crystal; theory; remark; work of separation [J m-2]
bilayer ThTiSe4; ML-r²SCAN+rVV10; this method failed a lab check; 0.299